Calculated results with some random noise added

| Formula | Symmetry | System | Theory | Binding energy (positive if they attract) (Al_Si(-1) + As_Si(+1) → Al_Si–As_Si(0)) [eV] |
|---|---|---|---|---|
| 4H-SiC | P63mc, hexagonal | As–Al complex (As_Si–Al_Si) | approximate hybrid DFT (HSE06) | -0.06 |